Approximate values from a learned model for materials that may not exist (not simulated directly).

Calculations on ordered Rb<sub>0.25</sub>K<sub>0.75</sub>Br (#65) with ML-r2SCAN meta-GGA yield an electronic band gap at the r2SCAN level without SOC of 5.12 eV.